Estimates, from a fitted model

# ML-estimated point of fusion [K]; ML-estimated enthalpy of formation [eV/at.]
Rb2SiSe3, 907, -1.17
NaBe2Cr5O10, 2196, -2.51
EuIn, 1235, -0.58
H2C2ICl3 (space group I41/a), 304, -0.13
LaCo2, 1274, -0.10
Eu3Ge2F14, 961, -3.46
Er26Ir8Sn9, 1707, -0.85
GePt2, 1487, -0.39
HfRuSn (space group F-43m), 1963, -0.61
Cs3Sn2, 811, -0.37
Ga0.76Mo0.24, 1303, -0.18
AuFSe, 648, -0.58
CaGe2F6, 606, -2.85
AsF3, 299, -2.19
Rh3Si, 1742, -0.55
AuAs, 794, 0.03